Estimates, from a fitted model

# ML-estimated forbidden gap [electronvolts]; ML-estimated mean atomic volume [Å³]; ML-estimated bulk modulus [GPa]
Si<sub>0.95</sub>Ge<sub>0.05</sub>S<sub>2</sub> is 3.64, 24.2, 20.0
Rb<sub>2</sub>SeI<sub>6</sub> is 1.27, 41.1, 13.6
orthorhombic AgHgPSe<sub>4</sub> (Pna2<sub>1</sub>) is 1.72, 24.7, 35.4
Zn0.05Cu0.95O is 1.55, 10.54, 130
Mo2SF2 is 1.72, 15.09, 73
NbPS<sub>3</sub> is 1.27, 20.9, 31.2
Ca3Ho2As4S16 is 2.29, 23.3, 38.1
cubic Ag<sub>6</sub>HPS<sub>5</sub> (F-43m) is 2.02, 19.29, 41.3
Mo<sub>0.1</sub>W<sub>0.9</sub>O<sub>3</sub> is 2.71, 13.87, 101
ScAgTe<sub>2</sub> is 0.79, 26.8, 46.8
SnN<sub>1.92</sub>P<sub>0.08</sub> is 1.97, 11.54, 197
Mn<sub>6</sub>S<sub>7</sub> is 2.41, 18.84, 59
Zn<sub>0.3</sub>Ga<sub>0.7</sub>P<sub>0.5</sub>S<sub>0.5</sub> is 2.45, 20.4, 77
KDySe<sub>4</sub> is 1.68, 27.3, 36.4
CrHO1.9S0.1 is 2.76, 8.53, 154
Li<sub>2</sub>CoSn<sub>3</sub>O<sub>8</sub> is 2.74, 11.03, 141